Approximate values: calculated results with some random noise added.

As for Al- or Ga-site In at the AlAs-on-GaAs(001) interface (1.56 x 10^14 cm^-2), the band offset shift (AlAs − GaAs) with approximate r2SCAN comes out at 0.0 eV.
Q: What is the approximate r2SCAN impurity segregation energy (interface minus bulk GaAs) for substitutional Se on the As site at the AlAs/GaAs(001) interface (1.56 x 10^14 cm^-2)? A: about -0.2 eV.
When Ta at the Zr position next to Y at the Zr position (TaZr–YZr) in monoclinic zirconia is treated with approximate HSE06, the ε(+/0) − E_v is about 0.54 eV.
For the barrier to long-range migration in three dimensions for Mo migration by the interstitial mechanism in LaAlO3 (R-3c, rhombohedral, charge +2, unpaired electrons: 4) (remark: If the spin changes on the way, to 2 unpaired electrons, the barrier in r2SCAN could be as low as 0.89 eV; If the spin changes on the way, to 2 unpaired electrons, the barrier in HSE06 could be as low as 0.89 eV; If the spin changes on the way, to 0 unpaired electrons, the barrier in r2SCAN in the smaller cell could be as low as 1.03 eV; In r2SCAN, in the smaller cell, this record's own spin lies at only 1.24 eV at the highest saddle of the path with 0 unpaired electrons), the approximate HSE06 value is 2.37 eV.
System: a Σ5(310) GB in Mo with interstitial O at site 1; functional: approximate r²SCAN (VASP, on a learned potential's structure, cutoff ev: 450, mesh ang: 32, semicore: True); ΔE_seg per defect: about -1.78 eV.
For the VBO (Sr2Nb2O7 relative to HgCdTe2) for a Sr2Nb2O7(010)/HgCdTe2(100) [zincblende (110)] stack, the approximate r²SCAN+rVV10 with HSE06 band edges value is about -2.22 eV.
In the case of the Sb-on-Ge defect in atomic layer 4 (site 1, next to 4 Ge atoms) of the Ge/amorphous Ti0.50Ge0.50 junction, sample 1, the shift in the Schottky barrier for electrons from approximate r²SCAN (VASP, relaxed, spin orbit: False) is about -0.55 eV.
For a system consisting of F in Ta at 750 K, the approximate r2SCAN lowest site segregation energy ΔE_seg is -0.97 eV.
Result for C at the N position next to Li at the Al position (CN–LiAl) in aluminum nitride (AlN) (remark: C_N–Li_Al can rearrange into a lower defect), approximate PBE0 level, ε(-/2-) − E_v: about 2.9 eV.
We consider the Sb-on-Si defect in atomic layer 3 (site 1, next to 4 Si atoms) of the Si/amorphous Ti0.50Si0.50 junction, sample 17, for which the approximate r²SCAN (VASP, unrelaxed, k points: 4, spin orbit: False) E_seg relative to the bulk is -0.15 eV.
The approximate HSE06+SOC value of the VBO (MgS relative to Zn0.4375Cd0.1875Mg0.375S) for the MgS–Zn0.4375Cd0.1875Mg0.375S heterointerface grown on GaAs(001) is about -0.7 eV.
With the approximate r2SCAN functional, the binding energy ((Ge(Si)–C(i)) (q = -1) formed from Ge(Si) (q = 0) + C(i) (q = -1), energy cost of separating the pair) for a substitutional Ge impurity next to C at an interstitial site (Ge(Si)–C(i)) in silicon (Si) works out to about -0.04 eV.
Modelling H at an interstitial site (H(i)) in zinc-blende SiGe (chemically ordered alloy) with approximate HSE06, one finds that the metastable E_c − ε(+/0) is 0.1 eV.
